Surrogate-model predictions

compound	functional	remark	work of separation [J/m²]
film of Fd-3m Ge(100) on Fm-3m TbN(100)	ML-estimated r²SCAN+rVV10	-	1.18
Fm-3m Co2MnGa(110) on P63/mmc PdTe(10-10)	ML-estimated r²SCAN+rVV10	-	2.26
Fm-3m PaN(100) on Pnma GeS(100)	ML-estimated r²SCAN+rVV10	this method failed a lab check: work of separation	1.65
film of P63/mmc PtSb(10-10) on I4/mmm TaNi2(001)	ML-estimated r²SCAN+rVV10	-	2.75
film of P4/mbm YB4(110) on Fm-3m Co2MnSi(111)	ML-estimated r²SCAN+rVV10	-	4.14
film of Fm-3m LaBi(100) on P-6m2 MoP(10-11)	ML-estimated r²SCAN+rVV10	-	1.86
film of Pbca PdSe2(001) on I-42d AgGaS2(101)	ML-estimated r²SCAN+rVV10	-	0.4
film of I4/mmm NbPd3(112) on Pm-3m TiRu(111)	ML-estimated r²SCAN+rVV10	-	4.05
Pnma Ni3B(001) on Fm-3m CaS(100)	ML-estimated r²SCAN+rVV10	this method failed a lab check: work of separation	1.67
P-3m1 Ni2In3(0001) on Fd-3m SrPd2(111)	ML-estimated r²SCAN+rVV10	-	2.24
film of I4/mcm Fe2B(001) on Pm-3m LuMg(100)	ML-estimated r²SCAN+rVV10	-	4.29
film of P63/mmc PdTe(10-10) on P4/nmm BaHfN2(001)	ML-estimated r²SCAN+rVV10	this method failed a lab check: work of separation	0.88
P-3m1 HfTe2(0001) on P4/nmm LaSF(001)	ML-estimated r²SCAN+rVV10	this method failed a lab check: work of separation	0.28
P-3m1 SiTe2(10-10) on R-3m RbLuSe2(10-14)	ML-estimated r²SCAN+rVV10	this method failed a lab check: work of separation	0.33
film of Fd-3m PrPt2(110) on Pna21 MgSiN2(010)	ML-estimated r²SCAN+rVV10	this method failed a lab check: work of separation	2.08
Fm-3m K2Te(110) on Fd-3m Ge(100)	ML-estimated r²SCAN+rVV10	-	0.74
film of Fm-3m Al(100) on F-43m NbRuSb(110)	ML-estimated r²SCAN+rVV10	this method failed a lab check: work of separation	2.65
film of Pm-3m YbHg(110) on Pnma ScAlO3(100)	ML-estimated r²SCAN+rVV10	this method failed a lab check: work of separation	1.65
Cmcm ZrSi2(010) on P63/mmc LaSeF(10-10)	ML-estimated r²SCAN+rVV10	this method failed a lab check: work of separation	0.97
film of Fm-3m KF(100) on I-4 Cu2ZnGeTe4(001)	ML-estimated r²SCAN+rVV10	-	0.41
film of Pm-3m NdHg(110) on P-6m2 NbN(10-11)	ML-estimated r²SCAN+rVV10	-	2.72
film of I4/mcm Ni2B(110) on P63/mmc ScTe(10-10)	ML-estimated r²SCAN+rVV10	-	2.18
film of P-4m2 InGaP2(100) [zincblende (110)] on I4/mmm Sm2O2Te(103)	ML-estimated r²SCAN+rVV10	-	0.73
Pnma PdSi(101) on P42/nmc HfO2(101)	ML-estimated r²SCAN+rVV10	this method failed a lab check: work of separation	0.93
C2/m TaSb2(10-1) on P213 RhSi(100)	ML-estimated r²SCAN+rVV10	-	1.3
film of Pm-3m CoGa(110) on P4/mmm MnPd(001)	ML-estimated r²SCAN+rVV10	-	3.63
film of P6/mmm LaCu2(10-11) on I4/mcm Cr5B3(001)	ML-estimated r²SCAN+rVV10	-	3.16
TiC(001) covered by Ce(111)	ML-estimated r²SCAN+rVV10	this method has passed no lab check, and failed one on pairs that react	2.63
film of P4/nmm SnO(001) on Pnma CaMnO3(010)	ML-estimated r²SCAN+rVV10	-	0.86
Li(110) on Li2O(111) (antifluorite structure)	ML-estimated r²SCAN+rVV10	this method failed a lab check: a work of adhesion's change between two substrates	0.39
P63/mmc Cr2AlC(10-10) on P4/nmm NaMgAs(101)	ML-estimated r²SCAN+rVV10	this method failed a lab check: work of separation	1.04
I4/mmm TiH2(101) on P63/mmc Ta2AlC(0001)	ML-estimated r²SCAN+rVV10	-	4.48